Estimated by a model fitted to DFT

A vacancy of O next to interstitial K in o-HfO2 in Pca21 was studied in ML-predicted HSE06 (remark: shallow levels aren't counted), where its location of ε(+3/+1) above the valence band edge equals 3.56 eV.